Every entry in this file is a machine-learned estimate of what the listed functional would return, not a calculated or measured result. Some random noise has been added.

Going by ML-estimated DFT (r2SCAN), the separation energy per unit area (after relaxation, impurity kept on the side that minimizes the energy) for the Sr (111)/Ta₂C (011̄1) interface with a sheet density of 5.0e14 O atoms per cm² (remark: not checked against measurements) should be about 1.21 J m-2.
In the ML-estimated DFT (r2SCAN) description of Co at an interstitial site at an interface site in the Sn/Si (111) stack (remark: an idealized interface), the dopant segregation energy (positive if the dopant prefers the semiconductor interior to every interface site) is about -1.3 eV.
Entry for Cr at an interstitial site at the interface that SiGe (110) forms with Cu (remark: an idealized interface): ML-estimated DFT (r2SCAN) energy of segregation (dopant at the optimal interface site minus dopant in the semiconductor) = -1.0 eV.
System: an interface between Y₃Au₂ and Si (001) containing one Se atom in place of a host Si atom (remark: an idealized interface); functional: ML-estimated DFT (r2SCAN); dopant segregation energy (best interface site relative to the semiconductor interior, negative if the interface is preferred): -3.5 eV.
For a substitutional vanadium impurity at the zirconium site next to the zirconium self-interstitial in zircon (ZrSiO4), ML-estimated hybrid DFT (HSE06) gives the association energy (neutral pair from neutral constituents, isolated defects minus complex) as 3.7 eV.
At the ML-estimated hybrid DFT (HSE06) level, the pairing energy for neutral defects (isolated defects minus complex) for Co on Ce's site next to Y on Ce's site in ceria (CeO2) (Fm-3m) is 0.3 eV.
For a pair made of a Zr interstitial defect and an In-on-Si substitution in zinc-blende SiGe (alloy in an ordered configuration), the binding energy (positive = bound) for neutral defects expected from ML-estimated hybrid DFT (HSE06) is 1.60 eV.
Applied to the vacancy-dopant cluster BiV in diamond-cubic Ge (Fd$\bar{3}$m) with one Ti atom in an interstitial position attached, ML-estimated hybrid DFT (HSE06) gives the neutral-interstitial binding energy as 2.62 eV.
For the Ba (110)/Sc₂O₃ (110) stack with 7.3e14 Al atoms per square centimetre between the layers (remark: not checked against measurements), we find the ML-estimated DFT (r2SCAN) film-substrate work of separation (including relaxation, with the impurity remaining on the surface where it is more stable) to be 0.7 J m-2.
